{"formula": "Yb3CoSn6", "sg": "I4", "xc": "ML-r2SCAN", "plasma frequency [eV]": 2.26}
{"formula": "tetragonal CaBa4O5", "sg": "I4/m", "case": "(001) face", "xc": "ML-r2SCAN", "surface energy [J/m²]": 0.38}
{"formula": "tetragonal CuLiKNaS2", "sg": "P-4m2", "xc": "ML-HSEsol", "predicted band gap [eV]": 2.68}
{"formula": "Ni6Ge2B", "sg": "P-62m", "xc": "ML-r2SCAN", "plasma frequency [eV]": 3.81}
{"formula": "cubic Be15Mg8Pb6", "sg": "Fm-3m", "case": "(100) face", "xc": "ML-RPBE", "adsorption energy of H by RPBE [eV]": -0.38}
{"formula": "orthorhombic Rh4RuTi3", "sg": "Amm2", "xc": "ML-r2SCAN", "energy of formation [eV per atom]": -0.76}
{"formula": "monoclinic Ag2Ca2Sb2Se3S3", "sg": "P21/m", "case": "Sb antisite on the Ca site", "xc": "ML-HSE06", "remark": "further charges may be stable", "transition level above valence band (+1/0) [eV]": 0.95}
{"formula": "orthorhombic FeSc4N5", "sg": "Cmcm", "xc": "ML-r2SCAN", "energy of formation [eV per atom]": -1.70}
{"formula": "KTi2O3", "sg": "P-3m1", "case": "(01-11) surface", "xc": "ML-r2SCAN", "surface energy [J/m²]": 0.64}
{"formula": "cubic Sc3Si", "sg": "Pm-3m", "case": "(110) face", "xc": "ML-r2SCAN", "surface energy [J/m²]": 1.35}
{"formula": "Pt(001) on a C(0001) (graphite type) substrate", "xc": "ML-r²SCAN+rVV10", "remark": "this method failed a lab check", "work of separation [J/m²]": 0.61}
{"formula": "NaCu2Au3", "sg": "P6/mmm", "xc": "ML-r²SCAN+rVV10", "shear modulus [GPa]": 38.6}
{"formula": "tetragonal HgZnSr3Ge2P6", "sg": "I-42m", "xc": "ML-r2SCAN", "shear modulus [GPa]": 30.3}
{"formula": "tetragonal BeLi22Cl24", "sg": "P-42m", "xc": "ML-r2SCAN", "bulk modulus [GPa]": 24.0}
{"formula": "tetragonal Sc5GeS4", "sg": "I4/m", "case": "migration of the S vacancy, path: the easiest", "xc": "ML-r²SCAN on a learned potential's paths", "migration barrier [eV]": 2.82}
{"formula": "monoclinic IrN2O7", "sg": "C2", "xc": "ML-r2SCAN", "bulk modulus [GPa]": 23.3}
{"formula": "melt-quenched amorphous Se52Zn25B23", "xc": "ML-r²SCAN with HSE06's shift", "remark": "a learned potential made the glass; this method failed a lab check", "predicted Tauc gap [eV]": 2.59}
{"formula": "orthorhombic Ga2Ir3B", "sg": "Pmm2", "xc": "ML-r2SCAN", "shear modulus [GPa]": 86}
{"formula": "monoclinic YLaK2O4", "sg": "P2/m", "xc": "ML-HSE06", "predicted band gap [eV]": 5.07}
{"formula": "InGaSb2(001) [zincblende (100)]/YCuS2(100) heterojunction", "xc": "ML-r²SCAN+rVV10 with HSE06 band edges", "valence offset (film less substrate) [eV]": 1.90}
{"formula": "monolayer MoSi2N4 on Re(10-10)", "xc": "ML-r²SCAN+rVV10", "unrelaxed work of separation [J/m²]": 0.53}
{"formula": "melt-quenched amorphous In2O3-HfO2-Ga2O3 (molar ratio 34.8:55.1:10.1)", "xc": "ML-r²SCAN+rVV10", "remark": "a learned potential made the glass", "density [g/cm³]": 7.69}
{"formula": "orthorhombic Cs2GeCl4", "sg": "Fmm2", "xc": "ML-r²SCAN+rVV10", "mean electron mass [electron masses]": 0.50}
{"formula": "BiScO3/K0.5Na0.5Ta0.25Nb0.75O3 heterostructure on PbHf0.75Sn0.25O3(001)", "xc": "an ML model of a dielectric-dependent hybrid + spin-orbit coupling", "remark": "this method failed a lab check", "electron barrier from the first layer into the second [eV]": -0.92}